Rough figures, taken from calculations and perturbed at random

## Si-I, S–S defect pair (SSi–SSi)
approximate HSE06 results
ε(2+/+) − E$_v$: 0.69 eV

## polar orthorhombic HfO$_2$ (Pca2$_1$), F–Al defect pair (FO–AlHf)
approximate HSE06 results
ε(0/2-) − E$_v$: 5.64 eV

## monoclinic ZrO$_2$, C–Al defect pair (CO–AlZr)
approximate HSE06 results
remark: the host may rearrange around Al_Zr–C_O(+5); Al_Zr–C_O(+5) may not be converged
ε(5+/3+) − E$_v$: 2.74 eV

## zincite (ZnO), N–Mg defect pair (NO–MgZn)
approximate HSE06 results
ε(0/-) − E$_v$: 1.75 eV

## 4H-SiC, Sc–B defect pair (ScSi–BSi)
approximate HSE06 results
ε(0/-) − E$_v$: 1 eV

## alpha-Al$_2$O$_3$, Si–La defect pair (SiAl–LaAl)
approximate HSE06 results
remark: some electrons of La_Al–Si_Al(-3) may be the host's own
ε(-/3-) − E$_v$: 7.43 eV

## beta-Ga2O3 (C2/m), Li on Ga's site next to interstitial Li
approximate HSE06 results
ε(+/0) − E$_v$: 1.14 eV

## ZnGaInO$_4$ (P2/m), O–Sn defect pair (O$_\text{i}$–Sn$_\text{Ga}$), ordered arrangement of the alloy atoms
approximate HSE06 results
remark: Sn_Ga–O_i(+1) is lower with its parts further apart
ε(+/-) − E$_v$: 1.72 eV